At the ML-HSE06+SOC level, InGaAs (In fraction 0.3125)/AlGaAs (Al fraction 0.4375) (substrate: GaAs(001)) (remark: this method failed a lab check) shows a valence-band edge of In0.3125Ga0.6875As above that of Al0.4375Ga0.5625As of 0.38 eV.

At the ML-HSE06+SOC level, AlGaN (Al fraction 0.1875)/MgZnO (Mg fraction 0.125) (substrate: ZnO(0001)) (remark: this method failed a lab check) shows a valence-band edge of Al0.1875Ga0.8125N above that of Mg0.125Zn0.875O of -0.02 eV.

According to ML-HSE06+SOC, In0.625Ga0.375As0.1875P0.8125/InP (substrate: ZnTe(001)) (remark: this method failed a lab check) has a valence-band edge of In0.625Ga0.375As0.1875P0.8125 above that of InP of 0.21 eV.

According to ML-HSE06+SOC, InSb/Hg0.125Cd0.75Mg0.125S (substrate: InP(001)) (remark: this method failed a lab check) has a valence-band edge of InSb above that of Hg0.125Cd0.75Mg0.125S of 2.35 eV.